Calculated results with some random noise added

{"compound": "InP", "space_group": "F-43m", "system": "Si migration by the interstitial mechanism, zinc-blende, charge +2", "method": "approximate r2SCAN", "migration barrier (in all three dimensions) [eV]": 2.01}
{"compound": "InGaZnO4", "space_group": "P2/m", "system": "W_In-Zn_Ga complex, an ordered alloy", "method": "approximate HSE06", "binding energy in the neutral charge state [eV]": 2.89}